Within an ML model of a dielectric-dependent hybrid + spin-orbit coupling, the interface of β-Al<sub>1.25</sub>In<sub>0.5</sub>Ga<sub>0.25</sub>O<sub>3</sub> with β-Al<sub>1.25</sub>Ga<sub>0.75</sub>O<sub>3</sub>, coherently strained to (001)-oriented β-Al<sub>0.75</sub>In<sub>0.25</sub>GaO<sub>3</sub> (remark: this method failed a lab check) is found to have a VBO (first layer − the second layer) of 0.12 eV.
Within an ML model of a dielectric-dependent hybrid + spin-orbit coupling, LaAl0.25Lu0.75O3/LaScO3 on BaSn0.25Ti0.75O3(001) (remark: this method failed a lab check) is found to have a VBO (first layer − the second layer) of 0.44 eV.
Within an ML model of a dielectric-dependent hybrid + spin-orbit coupling, the interface of β-Al<sub>0.5</sub>Ga<sub>1.5</sub>O<sub>3</sub> with β-Al<sub>0.25</sub>In<sub>0.25</sub>Ga<sub>1.5</sub>O<sub>3</sub>, coherently strained to (−201)-oriented β-AlGaO<sub>3</sub> (remark: this method failed a lab check) is found to have a VBO (first layer − the second layer) of -0.21 eV.
β-Al1.5Ga0.5O3/β-Al0.75In0.5Ga0.75O3 on β-Al0.25In0.25Ga1.5O3(001) was studied in an ML model of a dielectric-dependent hybrid + spin-orbit coupling (remark: this method failed a lab check), where its VBO (first layer − the second layer) equals -0.36 eV.